Machine-learning estimates, not calculations

When a complex of In incorporated on the Al sublattice and Cr at an interstitial site in alpha-Al2O3 is calculated with ML-estimated HSE06, the E_b (neutral defects, positive = bound) is 0.42 eV. We ran surrogate r²SCAN on Co diffusing interstitially in zirconium oxide (ZrO2) (P21/c, No. 14) (monoclinic, charge state 0) and found that its migration barrier is 2.05 eV. We ran ML-HSE06 on a complex of Al incorporated on the Si sublattice and N at an interstitial site in 4H-CSi (P63mc, No. 186) and found that its E_b (neutral defects, positive = bound) is 1.83 eV. We ran ML-HSE06 on a complex of I incorporated on the N sublattice and Si incorporated on the Al sublattice in wurtzite AlN (P63mc, No. 186) and found that its E_b ((I_N–Si_Al)^3+ from I_N^2+ + Si_Al^1+, positive = bound) is -1.17 eV. We ran surrogate HSE06 on Ba on Hf's site next to a vacancy of Hf in monoclinic HfO2 (P21/c) and found that its E_b ((Ba_Hf–V_Hf)^4- from Ba_Hf^2- + V_Hf^2-, positive = bound) is 1.51 eV. We ran estimated HSE06 on Cu on Hf's site next to a vacancy of Zr in HfZrO4 (Pc) (an ordered alloy) (remark: shallow levels aren't counted) and found that its trap level E_t − E_v (4−/3−) is 2.22 eV. We ran ML-estimated HSE06 on a complex of Fe at an interstitial site and K at an interstitial site in molybdenite (MoS2) (P63/mmc, No. 194) and found that its E_b ((Fe_i–K_i)^1+ from Fe_i^0 + K_i^1+, positive = bound) is 0.07 eV. When a complex of F at an interstitial site and O at an interstitial site in wurtzite GaN (P63mc, No. 186) is calculated with ML-estimated HSE06, the E_b ((F_i–O_i)^1+ from F_i^1+ + O_i^0, positive = bound) is 1.31 eV.